Fe-Cu-Mg compound Fe2CuMg9 in No. 123 by ML-r2SCAN -> estimated Eg (with SOC) 0.0 eV